Estimates for ideal, clean interfaces

Within estimated r2SCAN+rVV10, a film of orthorhombic HfGe2 (001) on rhombohedral LiPb (10-11) is found to have an ideal work of separation of 1.32 J/m2.
a film of cubic V (111) on tetragonal TiAl (001) was studied in estimated r2SCAN+rVV10, where its ideal work of separation equals 4.24 J/m2.
a film of cubic ErSb (100) on cubic Ir (110) was studied in estimated r2SCAN+rVV10, where its ideal work of separation equals 3.24 J/m2.
a film of cubic ZnRh2O4 (100) on cubic RuSe2 (100) was studied in estimated r2SCAN+rVV10, where its ideal work of separation equals 1.93 J/m2.
Within estimated r2SCAN+rVV10, a film of cubic Nb3Ge (111) on orthorhombic SrV2O6 (100) (remark: this method failed a lab check: work of separation) is found to have an ideal work of separation of 1.97 J/m2.
Within estimated r2SCAN+rVV10, a film of tetragonal YB4 (100) on tetragonal Pt2Si (101) is found to have an ideal work of separation of 3.01 J/m2.
a film of orthorhombic Bi2S3 (100) on cubic Na3OCl (110) was studied in estimated r2SCAN+rVV10, where its ideal work of separation equals 0.73 J/m2.
I-42m V3S(101) on Cmc21 Ge2ON2(010) was studied in estimated r2SCAN+rVV10 (remark: this method failed a lab check: work of separation), where its ideal work of separation equals 3.5 J/m2.
a film of cubic Ac (111) on orthorhombic Sr3SiO (100) was studied in estimated r2SCAN+rVV10 (remark: this method failed a lab check: work of separation), where its ideal work of separation equals 0.83 J/m2.
a film of cubic Au (100) on tetragonal Hf3Te2 (001) was studied in estimated r2SCAN+rVV10, where its ideal work of separation equals 0.87 J/m2.
Within estimated r2SCAN+rVV10, a film of cubic Au (110) on hexagonal MgTe (10-10) (remark: this method failed a lab check: work of separation) is found to have an ideal work of separation of 1.07 J/m2.
a film of cubic Ti3InN (110) on tetragonal W5Si3 (110) was studied in estimated r2SCAN+rVV10, where its ideal work of separation equals 4.35 J/m2.
F-43m AlSb(111)B on P-3m1 MgI2(01-11) was studied in estimated r2SCAN+rVV10, where its ideal work of separation equals 0.33 J/m2.
Within estimated r2SCAN+rVV10, a film of orthorhombic IrSi (011) on cubic TmMg (100) is found to have an ideal work of separation of 3.7 J/m2.
a film of cubic MgCu2 (111) on hexagonal TaB2 (10-11) was studied in estimated r2SCAN+rVV10, where its ideal work of separation equals 2.98 J/m2.
Within estimated r2SCAN+rVV10, a film of hexagonal ScAl3C3 (0001) on rhombohedral KDyS2 (0001) is found to have an ideal work of separation of 0.94 J/m2.